Output of a DFT surrogate (not calculations).

Formula & Symmetry & Functional & Double refraction for 589 nm light \\
\hline
C5H6O2N2 & Ibam & ML-r2SCAN+rVV10 shifted to the HSE06 gap & 0.4 \\
ZrSrBi2O6 & R3 & ML-r2SCAN shifted to the HSE06 gap & 0.07 \\